Surrogate-model predictions

compound	symmetry	system	functional	remark	result
bixbyite In2O3	-	Ca(In)–Se(O) center	surrogate HSE06	-	pairing energy (energy cost of separating the pair) for E_F = E_v + E_g/2 1.25 eV
baddeleyite-type HfO2	-	Fe(Hf)–S(O) center	ML-predicted HSE06	shallow levels aren't counted	(3+/2+) thermodynamic transition level above the valence band edge 1.7 eV
monoclinic ZrO2	P21/c	Ge on Zr's site next to Si on Zr's site	ML-estimated HSE06	shallow levels aren't counted	(0/2-) thermodynamic transition level above the valence band edge 3.73 eV
4H-SiC	-	Cr(i)–H(i) center	estimated HSE06	-	pairing energy (energy cost of separating the pair) for (Cr(i)-H(i))^{+} formed from Cr(i)^{+} + H(i)^{0} 2.06 eV
diamond cubic Si	Fd-3m	Mg on Si's site next to interstitial Co	surrogate HSE06	shallow levels aren't counted	(+/0) thermodynamic transition level above the valence band edge 0.2 eV
ZnO	#186	migration of the Mn interstitial, wurtzite, q = +3	estimated r2SCAN	-	migration barrier 0.89 eV
molybdenite (MoS2)	#194	Nb(Mo)–C(i) center	surrogate HSE06	shallow levels aren't counted	(0/-) thermodynamic transition level above the valence band edge 1.27 eV
α-Al2O3	R-3c	Y on Al's site next to interstitial K	estimated HSE06	-	pairing energy (energy cost of separating the pair) for (Y(Al)-K(i))^{+} formed from Y(Al)^{0} + K(i)^{+} 0.17 eV
InGaZnO4	#10	Te(O)–Vac(In) center, ordered alloy	ML-HSE06	-	pairing energy (energy cost of separating the pair) for neutral pair from neutral constituents 4.42 eV
HfZrO4	#7	Sb(Zr)–W(Hf) center, ordered alloy	ML-estimated HSE06	shallow levels aren't counted	(3+/2+) thermodynamic transition level above the valence band edge 3.01 eV
wurtzite GaN	#186	Si(N)–Sn(Ga) center	ML-estimated HSE06	-	pairing energy (energy cost of separating the pair) for (Si(N)-Sn(Ga))^{+} formed from Si(N)^{0} + Sn(Ga)^{+} 0.31 eV
w-AlN	-	Na(Al)–Li(i) center	ML-estimated HSE06	shallow levels aren't counted	(+/0) thermodynamic transition level above the valence band edge 0.7 eV
monoclinic Ga2O3	-	In(Ga)–Na(i) center	ML-estimated HSE06	-	pairing energy (energy cost of separating the pair) for Fermi level at the host's own trapped hole's level 0.05 eV